{"formula": "amorphous hafnium magnesium lanthanum oxide (Hf₀.₇₆Mg₀.₁₈La₀.₀₆O₁.₇₉)", "xc": "ML-r2SCAN+rVV10", "remark": "a learned potential made the glass", "Young's modulus [GPa]": 141}
{"formula": "a-SrHfON (25.4 at.% Sr, 17.6 at.% Hf, 49.6 at.% O and 7.4 at.% N)", "xc": "ML-r2SCAN+rVV10", "remark": "a learned potential made the glass", "Young's modulus [GPa]": 76}
{"formula": "amorphous silicon tin zinc oxide (Sn/(Si+Sn+Zn) = 0.21, Zn/(Si+Sn+Zn) = 0.12)", "xc": "ML-r2SCAN+rVV10", "remark": "a learned potential made the glass", "Young's modulus [GPa]": 69}
{"formula": "a-Se-Sn (9 at.% Sn, balance Se)", "xc": "ML-r2SCAN+rVV10", "remark": "a learned potential made the glass", "Young's modulus [GPa]": 13}
{"formula": "a-Se-As-W (41 at.% As and 17 at.% W, balance Se)", "xc": "ML-r2SCAN+rVV10", "remark": "a learned potential made the glass", "Young's modulus [GPa]": 28}
{"formula": "amorphous boron magnesium silicon oxide (Mg/(B+Mg+Si) = 0.35, Si/(B+Mg+Si) = 0.28)", "xc": "ML-r2SCAN+rVV10", "remark": "a learned potential made the glass", "Young's modulus [GPa]": 71}
{"formula": "amorphous silicon aluminum tin oxide (Si₀.₇₆Al₀.₁₆Sn₀.₀₈O₁.₉₂)", "xc": "ML-r2SCAN+rVV10", "remark": "a learned potential made the glass", "Young's modulus [GPa]": 71}
{"formula": "amorphous Ca29In34S37", "xc": "ML-r2SCAN+rVV10", "remark": "a learned potential made the glass", "Young's modulus [GPa]": 43}
{"formula": "a-Se-S-Nb-Si (29 at.% S, 16 at.% Nb and 7 at.% Si, balance Se)", "xc": "ML-r2SCAN+rVV10", "remark": "a learned potential made the glass", "Young's modulus [GPa]": 18}
{"formula": "Fe-Ti-Co metallic glass (11 at.% Ti and 4 at.% Co, balance Fe)", "xc": "ML-r2SCAN meta-GGA", "remark": "a learned potential made the glass; the modulus is about 15% above a fully relaxed glass's", "Young's modulus [GPa]": 140}
{"formula": "amorphous B59Mg24Al13Si4 oxide", "xc": "ML-r2SCAN+rVV10", "remark": "a learned potential made the glass", "Young's modulus [GPa]": 66}
{"formula": "amorphous tellurium lead oxide (Pb/(Te+Pb) = 0.25)", "xc": "ML-r2SCAN+rVV10", "remark": "a learned potential made the glass", "Young's modulus [GPa]": 36}